PtBaI6 (space group C2/c, #15) by ML-HSE06 -> predicted band gap 1.47 eV
Ge3TeO2 (space group Cm) by ML-HSE06 -> predicted band gap 0.94 eV
Pb3SbTiTa3O14 (space group P1, #1) by ML-HSE06 -> predicted band gap 2.82 eV
Te3SO8 (space group Ibam) by ML-GW (G₀W₀@r2SCAN) -> predicted band gap 4.78 eV
Na5Nd4AuRu6O18 (space group Cm, #8) by ML-HSE06 (remark: 4f levels left out) -> predicted band gap 0.70 eV
BiSO4F (space group I4/mmm, #139) by ML-HSE06 -> predicted band gap 5.35 eV
K3BiV2O8 (space group P-3m1) by ML-HSE06 -> predicted band gap 4.42 eV
zinc oxysulphate (Zn3O(SO4)2) (space group P21/m, #11) by ML-HSE06 -> predicted band gap 5.66 eV
VOF3 (space group Cm) by ML-HSE06 -> predicted band gap 4.91 eV
YN5 (space group P21/m, #11) by ML-HSE06 -> predicted band gap 3.11 eV
ZnTi2O10As2 (space group P21/c, #14) by ML-HSE06 -> predicted band gap 4.93 eV
ordered ZrTe0.5S1.5 (space group Cmc21, #36) by ML-HSE06 -> predicted band gap 0.90 eV
CuSrTe2O8 (space group C2/m, #12) by ML-HSE06 -> predicted band gap 3.24 eV
CrMgF6 (space group R-3, #148) by ML-DD-r2SCANH with spin-orbit coupling -> predicted band gap 5.23 eV
MgRb2K2As2 (space group C2/m, #12) by ML-HSE06 -> predicted band gap 1.01 eV
C14H10N4O4 (space group P-3m1, #164) by ML-HSE06 -> predicted band gap 2.89 eV
GaGeAsSe (space group R3m, #160) by ML-DD-r2SCANH with spin-orbit coupling -> predicted band gap 1.26 eV
RuAg8Al7Sb16 (space group I-4) by ML-HSEsol -> predicted band gap 0.03 eV
PbY2SrS5 (space group Pnma, #62) by ML-HSE06 -> predicted band gap 2.61 eV
RuIrS4O16 (space group Fmm2, #42) by ML-HSE06 -> predicted band gap 1.72 eV
UHgO4 (space group Cmmm, #65) by ML-HSE06 -> predicted band gap 3.41 eV
RaNiF5 (space group C2/m) by ML-HSE06 -> predicted band gap 3.38 eV
Al3P6ReO24 (space group R3, #146) by ML-HSE06 -> predicted band gap 1.41 eV
Cs4CuAgP2 (space group C2/m) by ML-HSE06 -> predicted band gap 1.55 eV